Estimates for ideal, clean interfaces

P6/mmm YbSi2(11-20) on P4/nmm LaOF(101) was studied in surrogate r2SCAN+rVV10 (remark: this method failed a lab check: work of separation), where its ideal work of separation (W_sep) equals 1.2 J m⁻².

Within surrogate r2SCAN+rVV10, Pmmn Cu3Al(021) on Fm-3m NdS(100) is found to have an ideal work of separation (W_sep) of 1.7 J m⁻².

Within surrogate r2SCAN+rVV10, P4/nmm PrOBr(001) on Pna21 ZnCl2(100) is found to have an ideal work of separation (W_sep) of 0.3 J m⁻².

Within surrogate r2SCAN+rVV10, cubic ScPt3 (111) on top of rhombohedral La4Ti3O12 (0001) (remark: this method failed a lab check: work of separation) is found to have an ideal work of separation (W_sep) of 1.8 J m⁻².

monoclinic Ni3Sn4 (100) on top of TiO2 (112) [I41/amd] was studied in surrogate r2SCAN+rVV10 (remark: this method failed a lab check: work of separation), where its ideal work of separation (W_sep) equals 1.1 J m⁻².

Within surrogate r2SCAN+rVV10, tetragonal ZrS (001) on top of cubic HfC (100) is found to have an ideal work of separation (W_sep) of 1 J m⁻².

Pnma PbCl2(001) on P63mc MgTe(10-10) was studied in surrogate r2SCAN+rVV10, where its ideal work of separation (W_sep) equals 0.7 J m⁻².

Within surrogate r2SCAN+rVV10, trigonal Ta2C (01-11) on top of body-centered cubic Na (110) is found to have an ideal work of separation (W_sep) of 1.4 J m⁻².

monoclinic Pd7Se2 (10-1) on top of face-centered cubic Au (111) was studied in surrogate r2SCAN+rVV10, where its ideal work of separation (W_sep) equals 2.2 J m⁻².

R-3m MoB2(10-14) on Fm-3m Li2Te(111) was studied in surrogate r2SCAN+rVV10 (remark: this method failed a lab check: work of separation), where its ideal work of separation (W_sep) equals 0.9 J m⁻².

Within surrogate r2SCAN+rVV10, Fm-3m Fe3Si(111) on Pm-3m NbRh3(111) is found to have an ideal work of separation (W_sep) of 4.3 J m⁻².

hexagonal BaAgP (0001) on top of orthorhombic MgB4 (100) was studied in surrogate r2SCAN+rVV10, where its ideal work of separation (W_sep) equals 1.3 J m⁻².

Within surrogate r2SCAN+rVV10, hexagonal ZrB2 (10-11) on top of orthorhombic LaGaO3 (100) (remark: this method failed a lab check: work of separation) is found to have an ideal work of separation (W_sep) of 2.1 J m⁻².

orthorhombic LaRh (010) on top of tetragonal V3B2 (110) was studied in surrogate r2SCAN+rVV10, where its ideal work of separation (W_sep) equals 2.9 J m⁻².

Within surrogate r2SCAN+rVV10, hexagonal NbAu2 (10-10) on top of CsCl-type TiRe (100) is found to have an ideal work of separation (W_sep) of 6.3 J m⁻².

cubic LaSn3 (110) on top of cubic C (110) was studied in surrogate r2SCAN+rVV10 (remark: this method failed a lab check: work of separation), where its ideal work of separation (W_sep) equals 2.6 J m⁻².